{"formula": "CaLaFeO₄", "sg": "P4/nmm", "xc": "ML-PBEsol+U", "electronic permittivity": 5.46}
{"formula": "CaMnGaN₂F", "sg": "P1̄", "case": "300 K", "xc": "ML-r²SCAN", "isotopically pure lattice thermal conductivity [W/(m K)]": 6.1}
{"formula": "P63mc BeO(11-20) on P21/c Ba2TiO4(10-1)", "xc": "ML-r2SCAN+rVV10 with HSE06 band edges", "valence offset (film less substrate) [eV]": -0.84}
{"formula": "La₂NiGaSe₅", "sg": "C2/c", "xc": "ML-r²SCAN", "shear modulus [GPa]": 25.6}
{"formula": "Ga/a-Al₂O₃ stack", "xc": "ML-r²SCAN", "remark": "a learned potential made the glass; this method failed a lab check", "effective work function [eV]": 3.97}
{"formula": "LuMg₃Hf₃F₂₁", "sg": "C2/c", "xc": "ML-r²SCAN", "electronic permittivity": 2.16}
{"formula": "BaAu₃GaS₄", "sg": "P4/nmm", "case": "interstitial Au diffusion, ion charge: 2, path: the easiest", "xc": "ML-HSE06 on a learned potential's paths", "migration barrier [eV]": 0.36}
{"formula": "MoP–BeTe(110) interface", "xc": "ML-r²SCAN", "interface energy [J/m²]": 1.54}
{"formula": "La₄Rh₃–CdS(101̄0) interface", "xc": "ML-r²SCAN", "interface energy [J/m²]": -2.09}
{"formula": "Rb₃Zn₂F₇(105) slab", "sg": "I4/mmm", "xc": "ML-r2SCAN+U", "ionization potential [eV]": 6.49}
{"formula": "Aem2 Bi2TeO5(100) on Pmc21 AlInN2(100) [wurtzite (11-20)]", "xc": "ML-r2SCAN+rVV10", "remark": "this method failed a lab check", "work of separation [J/m²]": 1.52}
{"formula": "non-crystalline SiO₂-Al₂O₃-CaO (molar ratio 71.6:13.6:14.8)", "xc": "ML-r2SCAN+rVV10", "remark": "a learned potential made the glass", "density [g/cm³]": 2.49}
{"formula": "LuMg(110) contact to RbF(100)", "xc": "ML-r2SCAN+rVV10 with HSE06 band edges", "remark": "this method failed a lab check", "electron barrier [eV]": 0.39}
{"formula": "amorphous Al58Si17Y16La9 oxide", "xc": "ML-r2SCAN with HSE06's shift", "remark": "a learned potential made the glass; this method failed a lab check", "estimated Tauc gap [eV]": 6.29}
{"formula": "strontium orthogermanate (Sr₂GeO₄)", "sg": "Pna2₁", "case": "interstitial Na", "xc": "an ML model of the study of a defect (r2SCAN, against HSE06's band edges)", "remark": "further charges may be stable", "defect's formation energy in mid-gap, under the growth that favours it [eV]": 0.60}
{"formula": "a-Ni₃₇Cr₃₆Si₁₆C₁₁", "xc": "ML-r²SCAN", "remark": "a learned potential made the glass", "formation energy [eV/atom]": 0.03}
{"formula": "CsRbLiI₃", "sg": "Cmcm", "xc": "ML-r2SCAN+rVV10", "electron effective mass [m_e]": 0.36}
{"formula": "ZrZn–Ge(110) interface", "xc": "ML-r2SCAN with HSE06 band edges", "remark": "this method failed a lab check", "electron barrier [eV]": 0.50}
{"formula": "AgPrO2", "sg": "R-3m", "case": "at 300 K", "xc": "ML-r²SCAN", "isotopically pure lattice thermal conductivity [W/(m K)]": 10.9}
{"formula": "amorphous SiO₂/HfO₂ stack with an oxide layer whose cations are 75% thulium and 25% carbon", "xc": "ML-r²SCAN", "remark": "a learned potential made the glass; this method failed a lab check; the HfO2 is largely crystalline", "threshold shift [V]": -0.292}
{"formula": "In₂Ga₃Au₅N₁₀", "sg": "Pca2₁", "xc": "ML-r²SCAN", "static dielectric constant": 12.6}
{"formula": "Pm-3m VRh3(100) on F-43m NbFeSb(100)", "xc": "ML-r2SCAN+rVV10", "remark": "this method failed a lab check", "work of separation [J/m²]": 4.14}
{"formula": "F-43m AlP(110) on P42/mnm SnO2(100), fit 3", "xc": "ML-r2SCAN+rVV10", "remark": "this method failed a lab check", "work of separation [J/m²]": 1.59}
{"formula": "PbSn₃", "sg": "P4/mmm", "xc": "ML-r2SCAN+rVV10, from the Fermi surface", "mean plasma frequency [eV]": 9.13}
{"formula": "AsB₂S₄", "sg": "P4/nnc", "xc": "ML-r²SCAN", "electronic permittivity": 6.91}
{"formula": "lithium orthotantalate (Li₃TaO₄)", "sg": "Pmn2₁", "xc": "ML-r²SCAN", "static dielectric constant": 6.04}
{"formula": "Au₃GdO₆", "sg": "P1̄", "case": "interstitial H", "xc": "ML-DD-RSH-CAM", "remark": "further charges may be stable", "transition level above valence band (+1/0) [eV]": 2.20}
{"formula": "Sc₃CeSe", "sg": "Pnma", "xc": "ML-GGA-PBEsol", "bulk modulus [GPa]": 66}
{"formula": "manganese metavanadate (MnV₂O₆)", "sg": "C2/m", "case": "(001) slab, from the bulk band edges", "xc": "ML-r2SCAN+U", "ionization potential [eV]": 5.70}
{"formula": "RbNa₂SmI₆", "sg": "R3", "xc": "ML-r2SCAN+rVV10", "electron effective mass [m_e]": 5.5}
{"formula": "CeNiAs(101̄2) slab", "sg": "P6₃/mmc", "xc": "ML-r²SCAN", "adsorption energy of H by r2SCAN [eV]": -1.07}
{"formula": "Y5Sc10Al2GaNi12", "sg": "P-43m", "xc": "ML-r²SCAN", "resistivity at 300 K [μΩ cm]": 85}